Machine-learning estimates, not calculations

fcc Al (111) on tetragonal LiOH (001) by ML-estimated r2SCAN+rVV10 (remark: this method failed a lab check: work of separation) -> work of interfacial separation 0.24 J/m²
cubic RbF (100) on rock-salt MgO (100) by ML-estimated r2SCAN+rVV10 -> work of interfacial separation 0.35 J/m²
tetragonal ZrAl3 (001) on orthorhombic Hf3AlN (001) by ML-estimated r2SCAN+rVV10 -> work of interfacial separation 3.06 J/m²
I-42m Zr3GeO8(001) on I-42d SiO2(110) by ML-estimated r2SCAN+rVV10 -> work of interfacial separation 2.8 J/m²
P-3m1 TiSe2(0001) on Cmcm SrSn(001) by ML-estimated r2SCAN+rVV10 -> work of interfacial separation 0.85 J/m²
cubic RhSi (100) on tetragonal SnO2 (100) by ML-estimated r2SCAN+rVV10 (remark: this method failed a lab check: work of separation) -> work of interfacial separation 1.65 J/m²
cubic TiC (100) on rhombohedral CsICl2 (11-20) by ML-estimated r2SCAN+rVV10 (remark: this method failed a lab check: work of separation) -> work of interfacial separation 0.23 J/m²
tetragonal Zr3Si (100) on orthorhombic Cu3Sn (001) by ML-estimated r2SCAN+rVV10 -> work of interfacial separation 2.78 J/m²
In (101)/TiAl-terminated antiperovskite-structured Ti3AlN (001) interface by ML-estimated r2SCAN+rVV10 (remark: this method has passed no lab check, and failed one on pairs that react) -> work of separation (WoS) 1.98 J/m²
cubic Fe (111) on M'-GdTaO4 (010) by ML-estimated r2SCAN+rVV10 (remark: this method failed a lab check: work of separation) -> work of interfacial separation 1.52 J/m²
cubic TaC (100) on tetragonal MgF2 (100) by ML-estimated r2SCAN+rVV10 (remark: this method failed a lab check: work of separation) -> work of interfacial separation 0.53 J/m²
P21/c Pt5Se4(001) on Pnma Pd3B(001) by ML-estimated r2SCAN+rVV10 -> work of interfacial separation 1.69 J/m²
R3m NiS(11-20) on Pm-3m TiIr3(110) by ML-estimated r2SCAN+rVV10 -> work of interfacial separation 2.97 J/m²
I-42d AgAlSe2(110) on Pnma Sr2Sn(001) by ML-estimated r2SCAN+rVV10 -> work of interfacial separation 1.03 J/m²
cubic TiIr3 (100) on hexagonal YB2 (10-10) by ML-estimated r2SCAN+rVV10 -> work of interfacial separation 6.08 J/m²
ZrSi2-type HfGe2 (010) on orthorhombic Sb2S3 (100) by ML-estimated r2SCAN+rVV10 (remark: this method failed a lab check: work of separation) -> work of interfacial separation 1.33 J/m²
tetragonal BaNb7O9 (001) on orthorhombic Sr2Si (001) by ML-estimated r2SCAN+rVV10 (remark: this method failed a lab check: work of separation) -> work of interfacial separation 1.81 J/m²
cubic ZrRh3 (111) on hexagonal Pt2B (0001) by ML-estimated r2SCAN+rVV10 -> work of interfacial separation 4.2 J/m²
antiperovskite Ti3AlN (100) on tetragonal BiOF (001) by ML-estimated r2SCAN+rVV10 (remark: this method failed a lab check: work of separation) -> work of interfacial separation 1.15 J/m²
hexagonal YB2 (10-11) on L10 NbIr (101) by ML-estimated r2SCAN+rVV10 -> work of interfacial separation 3.47 J/m²
cubic AuZn (110) on cubic ScB12 (110) by ML-estimated r2SCAN+rVV10 -> work of interfacial separation 2.52 J/m²
α-Pt2Si (112) on orthorhombic ScSi (111) by ML-estimated r2SCAN+rVV10 -> work of interfacial separation 2.85 J/m²
Pm-3n Nb3Pt(100) on I4/mcm Cr5B3(001) by ML-estimated r2SCAN+rVV10 -> work of interfacial separation 5.85 J/m²
I4/mmm MoSi2(001) on R32 Ni3S2(01-12) by ML-estimated r2SCAN+rVV10 -> work of interfacial separation 3.21 J/m²
Pnma IrSi(101) on Pm-3m YbPd(111) by ML-estimated r2SCAN+rVV10 -> work of interfacial separation 3.19 J/m²
β′-TaRu (101) on tetragonal Hf5Te4 (110) by ML-estimated r2SCAN+rVV10 -> work of interfacial separation 2.3 J/m²
rhombohedral B13C2 (01-12) on orthorhombic Ta3N5 (110) by ML-estimated r2SCAN+rVV10 (remark: this method failed a lab check: work of separation) -> work of interfacial separation 2.75 J/m²
trigonal Zr5Te6 (11-20) on cubic AlAs (110) by ML-estimated r2SCAN+rVV10 (remark: this method failed a lab check: work of separation) -> work of interfacial separation 0.96 J/m²
tetragonal Pt3Ge (112) on hexagonal ZrB2 (10-11) by ML-estimated r2SCAN+rVV10 -> work of interfacial separation 4.08 J/m²
SiO2 (001) [P41212] on tetragonal Ag2BaGeS4 (001) by ML-estimated r2SCAN+rVV10 -> work of interfacial separation 1.43 J/m²
hexagonal AlB2 (0001) on cubic SrTiO3 (110) by ML-estimated r2SCAN+rVV10 (remark: this method failed a lab check: work of separation) -> work of interfacial separation 1.64 J/m²
cubic InAs (110) on hexagonal GaS (0001) by ML-estimated r2SCAN+rVV10 -> work of interfacial separation 0.21 J/m²